Approximate values: calculated results with some random noise added.

Next is In(101) on ZnO(10−10) (wurtzite structure) (remark: this method failed a lab check: a work of adhesion's change between two substrates), where approximate r²SCAN+rVV10 puts the interfacial work of separation at 1.16 J m-2.
For tetragonal SnO2(100) with a tetragonal Pt2Si(112) overlayer (remark: this method failed a lab check: work of separation), we find the approximate r²SCAN+rVV10 interfacial work of separation to be 1.01 J m-2.
Approximate r²SCAN+rVV10 predicts the interfacial work of separation for cubic Ba2MgWO6(111) with a trigonal BaMg2P2(0001) overlayer to be 1.36 J m-2.
With the approximate r²SCAN+rVV10 functional, the interfacial work of separation for orthorhombic Rh2O3(010) with a cubic LaAlO3(110) overlayer works out to about 3.31 J m-2.
What does approximate r²SCAN+rVV10 give for the interfacial work of separation of cubic MgAl2O4(100) with an antiferroelectric PbZrO3(001) overlayer? 2.66 J m-2.
The interfacial work of separation that approximate r²SCAN+rVV10 assigns to P4/mbm YB4(110) on P63/mmc Zr(10-10) is about 3.96 J m-2.
The interfacial work of separation that approximate r²SCAN+rVV10 assigns to tetragonal BaSe3(100) with a cubic LaSe(100) overlayer (remark: this method failed a lab check: work of separation) is about 1.93 J m-2.
For Na(110) on Mo2C(110) (ζ-Fe2N structure), the interfacial work of separation expected from approximate r²SCAN+rVV10 is about 1.4 J m-2.
For rhombohedral LiTaO3(11-20) with a tetragonal TiH2(112) overlayer (remark: this method failed a lab check: work of separation), the interfacial work of separation expected from approximate r²SCAN+rVV10 is about 2.22 J m-2.
For cubic PbSe(111) with a rhombohedral Sb2Te3(0001) overlayer, we find the approximate r²SCAN+rVV10 interfacial work of separation to be about 0.47 J m-2.
For tetragonal MgF2(110) with a tetragonal AgInSe2(101) overlayer, the approximate r²SCAN+rVV10 interfacial work of separation is 0.34 J m-2.
With the approximate r²SCAN+rVV10 functional, the interfacial work of separation for cubic GaAs(110) with a β-MoTe2(001) overlayer (remark: this method failed a lab check: work of separation) works out to about 0.8 J m-2.
The interfacial work of separation obtained with approximate r²SCAN+rVV10 for tetragonal CuGaTe2(110) with a cubic BaTe(100) overlayer is about 0.44 J m-2.
This section concerns Mo(110) on In2O3(01−12) (corundum structure) (remark: the interface didn't stay intact; this method failed a lab check: a work of adhesion's change between two substrates), whose interfacial work of separation in approximate r²SCAN+rVV10 is about 2.8 J m-2.
